# Properties predicted by machine learning for known or invented materials

| crystal | space group | method | remark | result |
|---|---|---|---|---|
| Ag15Au2Ir15S32 | C2/m, No. 12 | ML-DFT-r2SCAN | - | phonon contribution to the Helmholtz free energy (T = 600 K) -137 meV per atom |
| CuAlO2(01−12) (delafossite structure) covered by NiAl(110) | - | ML-r2SCAN+rVV10 | this method failed a lab check | wetting angle θ 115 ° |
| TeAs2 | P21/c, No. 14 | ML-DFT-r2SCAN | - | C66 16 GPa |
| Ta4SnC2N | P-6m2, No. 187 | ML-DFT-r2SCAN | - | ε2 at 2 eV excluding the intraband (Drude) term 18 |
| Ge2WO6 | C2/c, No. 15 | ML-HSE06, on the structure from r2SCAN+U+rVV10, of the electrons alone, at long wavelengths | - | refractive index 1.9 |
| Ag6HfCa | R-3, No. 148 | ML-DFT-r2SCAN | - | reflectivity for light of wavelength 450 nm 54 % |
| RuO2H | Cmcm | ML-r2SCAN+rVV10 | - | energy separation to the next valence band of the same spin 0.09 eV |
| L12 Pt3Cd | - | ML-DFT-r2SCAN | - | bulk modulus 213 GPa |
| FeCoGa | P-3m1, No. 164 | ML-DFT-r2SCAN | - | fractional change in magnetic moment per fractional change in volume 0.9 |
| La3DyC8 | P4/mbm, No. 127 | ML-DFT-r2SCAN | - | minimum plasma frequency 4.5 eV |
| CaTi2Fe2 | I4/mmm, No. 139 | ML-DFT-r2SCAN | - | ε2 at 1 eV excluding the intraband (Drude) term 27 |
| CdZnMn2Te4 | I-42m | ML-r2SCAN+rVV10 shifted to the HSE06 gap | - | α_dir(589 nm) 0 per μm |
| BaSr2ZnCo3F14 | P4/n, No. 85 | ML-r2SCAN+U | - | phonon contribution to the Helmholtz free energy (T = 298 K) 3 meV per atom |
| SnTe2 | Cmc21 | ML-r2SCAN+rVV10 | - | ε2 at 1.25 eV excluding the intraband (Drude) term 18 |
| Ca3Al13Pt2Au18 | P-6m2, No. 187 | ML-DFT-r2SCAN | - | Poisson's coefficient ν 0.37 |
| SiN2O7 | P-1, No. 2 | ML-r2SCAN+rVV10 | - | V/N 12 Å³/atom |